{"compound": "La2MgO4", "space_group": "Pbam, #55", "method": "ML-r2SCAN", "hole mass [m_e]": 2.45}